Neural-network predictions (not simulated directly).

ML-r2SCAN run on Ba3BAu4 (space group Im-3m) finished: interband ε2 (0.5 eV) = 37.7
ML-r2SCAN run on LaNdCoIrPd4 (space group P3) finished: interband ε2 (0.5 eV) = 50
ML-r2SCAN run on tetragonal RhFeNb₂ (space group No. 123) finished: interband ε2 (0.5 eV) = 94
ML-r2SCAN run on rhombohedral Cu₈ScY₃ (space group No. 160) finished: interband ε2 (0.5 eV) = 113
ML-r²SCAN+rVV10 run on In32Te12P3CSe12 (space group R-3m) finished: interband ε2 (0.5 eV) = 15.7
ML-r2SCAN run on tetragonal Mg₆PtLa (space group No. 123) finished: interband ε2 (0.5 eV) = 86
ML-r2SCAN run on Zn4Ta3 (space group C2/m) finished: interband ε2 (0.5 eV) = 58
ML-r2SCAN run on W2In5 (space group P4/mbm) finished: interband ε2 (0.5 eV) = 63
ML-r2SCAN run on orthorhombic Ga₂Ti₅As (space group No. 38) finished: interband ε2 (0.5 eV) = 55
ML-r2SCAN run on tetragonal Pt₄Ba₂Ge₃As (space group No. 115) finished: interband ε2 (0.5 eV) = 54
ML-r2SCAN run on rhombohedral NbFe₃GeMo (space group No. 166) finished: interband ε2 (0.5 eV) = 93
ML-r2SCAN run on Nb6Mo (space group C2/m) finished: interband ε2 (0.5 eV) = 83
ML-r2SCAN run on cubic Ni₂₀Ca₃B₆ (space group No. 225) finished: interband ε2 (0.5 eV) = 95
ML-r2SCAN run on tetragonal SnCu₈Zn₃Y₈ (space group No. 127) finished: interband ε2 (0.5 eV) = 88
ML-r2SCAN run on ScZr2ZnMg (space group P4/mmm) finished: interband ε2 (0.5 eV) = 53
ML-r2SCAN run on tetragonal Rh₁₄Ni (space group No. 136) finished: interband ε2 (0.5 eV) = 220
ML-r2SCAN run on monoclinic Ag₄Sc₂MgSr₂Ge₂ (space group No. 12) finished: interband ε2 (0.5 eV) = 44.5
ML-r2SCAN run on tetragonal Ir₆MoTa (space group No. 123) finished: interband ε2 (0.5 eV) = 36.4
ML-r2SCAN run on orthorhombic Cu₃PdMg (space group No. 63) finished: interband ε2 (0.5 eV) = 73
ML-r2SCAN run on Ba3Sr2Mg14Zn3Au9 (space group C2/m) finished: interband ε2 (0.5 eV) = 119
ML-r²SCAN+rVV10 run on orthorhombic Pa₅Cl₆O₅F₄ (space group No. 20) finished: interband ε2 (0.5 eV) = 1.31
ML-r2SCAN run on cubic Zn₂Hf₆O (space group No. 225) finished: interband ε2 (0.5 eV) = 57
ML-r2SCAN run on orthorhombic Zn₄Sm₃Ge₂ (space group No. 57) finished: interband ε2 (0.5 eV) = 40.5
ML-r2SCAN run on orthorhombic GaIn₂Mg (space group No. 36) finished: interband ε2 (0.5 eV) = 180